Crystal & Space group & Case & Method & E$_{form}$ [eV] \\
\hline
MoCoNi$_{4}$ & C2/m & neutral vacant nickel site ($\mathrm{Va_{Ni}}$), Ni-rich & ML-r2SCAN meta-GGA & 1.73 \\
PdAgZn$_{4}$ & Cmmm & neutral vacant silver site ($\mathrm{Va_{Ag}}$), Ag-rich & ML-r2SCAN meta-GGA & 0.55 \\